crystal & symmetry & case & functional & solution energy relative to the elemental solute [eV] \\
\hline
Cu & Fm-3m & dilute Ru solute & ML-r2SCAN & 1.06 \\